Estimated by a model fitted to DFT

litharge-type SnO, K on Sn's site next to Sc on Sn's site by ML-estimated HSE06 (remark: shallow levels aren't counted) => 0/-2 charge-state transition energy above the VBM 0.57 eV
anatase TiO2, extra, interstitial F atom paired with interstitial N by surrogate HSE06 (remark: shallow levels aren't counted) => transition level above valence band (+2/+1) 1.72 eV